Machine-learning estimates, not calculations

| Crystal | Functional | Remark | Work of separation W_sep [J/m²] |
|---|---|---|---|
| Pb(001)/ZrC(110) (rock salt type) | ML-estimated r²SCAN+rVV10 | this method has passed no lab check, and failed one on pairs that react | 2.13 |
| P63/mmc SrCuAs(11-20) on Fm-3m PbF2(111) | ML-estimated r²SCAN+rVV10 | - | 0.97 |
| cubic SrO(100)/trigonal Te(101̄0) junction | ML-estimated r²SCAN+rVV10 | - | 0.43 |
| orthorhombic Ag₂SO₄(001)/hexagonal LiO(101̄0) junction | ML-estimated r²SCAN+rVV10 | - | 0.47 |
| R-3 Pd20Te7(11-20) on Pbam Y4C5(010) | ML-estimated r²SCAN+rVV10 | - | 3.04 |
| Fm-3m PrH2(111) on Pm-3m Ni3Si(110) | ML-estimated r²SCAN+rVV10 | - | 3.1 |
| Ce(111)/ZnO(101̄0) (wurtzite type) | ML-estimated r²SCAN+rVV10 | this method failed a lab check: a work of adhesion's change between two substrates | 2.04 |
| tetragonal TiAl₃(112)/orthorhombic LaGaO₃(001) junction | ML-estimated r²SCAN+rVV10 | this method failed a lab check: work of separation | 1.64 |
| hexagonal Pm(0001)/monoclinic Pt₆Si₅(001) junction | ML-estimated r²SCAN+rVV10 | - | 4 |
| orthorhombic InI(010)/monoclinic ScNbO₄(111̄) junction | ML-estimated r²SCAN+rVV10 | - | 0.41 |
| cubic Sc₃InN(110)/tetragonal Ta₅Ge₃(110) junction | ML-estimated r²SCAN+rVV10 | - | 2.73 |
| Co(0001)/Nb-ended NbB₂(0001) (aluminium diboride type) | ML-estimated r²SCAN+rVV10 | this method has passed no lab check, and failed one on pairs that react | 5.26 |